To the reader: each result here is what a machine-learned model estimates the named functional would give, not a calculation or measurement. Some random noise has been added.

At the surrogate r2SCAN level, the segregation energy (negative when the best interface site is more stable than a site inside the semiconductor) for the Cu interstitial at the Si(001) face beneath a layer of ZrRh3 (remark: an idealized interface) is -1.5 eV.
The short answer is that the surrogate r2SCAN dopant segregation energy for the ErAs/Ge(110) interface with the Sc_i defect (remark: an idealized interface) is about -1.5 eV.
Entry for the Lu/SiGe(001) heterointerface hosting substitutional Sb on the Si site (remark: an idealized interface): surrogate r2SCAN segregation energy (final minus initial energy as the dopant leaves the semiconductor interior for the best interface site) = -1.0 eV.
For reference, the surrogate r2SCAN segregation energy (minimum dopant energy over interface sites minus its energy within the semiconductor) for substitutional Zn on the Si site at the boundary between Si(001) and a film of VRh (remark: an idealized interface) is -2.3 eV.
The short answer is that the surrogate r2SCAN segregation energy per atom (most stable interface position minus a position inside the semiconductor) for Fe at an interstitial site placed at the WSi2-on-Ge(110) interface (remark: an idealized interface) is -2.93 eV.
Surrogate r2SCAN puts the segregation energy (best interface site versus semiconductor bulk, negative values favour pile-up) for a single vanadium interstitial at the interface of SiGe(001) with an overlayer of LaSe (remark: an idealized interface) at -1.9 eV.
For the solute segregation energy (energy with the dopant at its preferred interface site less that with it in the semiconductor) of the Mn_i defect at the interface between Pb (fcc) and SiGe(110) (remark: an idealized interface), surrogate r2SCAN yields -1.20 eV.
Estimated energy of segregation (dopant at the optimal interface site minus dopant in the semiconductor) for P substituting for Si at the interface of amorphous Zr0.7La0.3O1.85 on Si(001) (remark: an idealized interface; a learned potential made the glass) (surrogate r2SCAN): about -0.6 eV.
Our surrogate r2SCAN estimate of the segregation energy (energy change on moving the dopant from inside the semiconductor to its most stable interface site) for the S-on-Si substitution at the Si(111) face beneath a layer of Sn (remark: an idealized interface) is -1.57 eV.
